Approximate values from a learned model for known or invented materials

We ran ML-DFT-r2SCAN on Sc<sub>3</sub>ZnSb in Cmcm and found that its reflectance (550 nm) is 41.6 %. We ran ML-DFT-r2SCAN on ordered Hf<sub>0.5</sub>Zr<sub>0.375</sub>Ti<sub>0.125</sub> in P2<sub>1</sub> and found that its reflectance (550 nm) is 59.5 %.